| Crystal | Space group | Functional | Result |
|---|---|---|---|
| La3ZnIn2 | P3m1, #156 | ML-DFT (r2SCAN) | reflectance at 650 nm 58.5 % |
| CaPb3Cl8 | R-3m, #166 | ML-r2SCAN+U+rVV10 | average phonon frequency 123 cm⁻¹ |
| TaMg2 | Cmcm, #63 | ML-DFT (r2SCAN) | stiffness matrix element C13 45 GPa |
| Ga2Ge2Ba | I4_1/amd, #141 | ML-DFT (r2SCAN) | Fermi-level density of states 0.238 per eV per atom |
| FrTl(O2)2 | C2/m, #12 | ML-r2SCAN shifted to the HSE06 gap | direct absorption edge (α = 1 μm⁻¹) 2.64 eV |
| Na4SbInO6 | Pm | ML-DFT (r2SCAN) | valence band DOS mass 12.0 mₑ |
| ZnSiTeO6 | P-31c, #163 | ML-DFT (r2SCAN) | universal anisotropy 1.64 |
| Lu2Ti2O5S2 | Cm | ML-DFT (r2SCAN) | crystallographic density D_x 6.02 g/cm3 |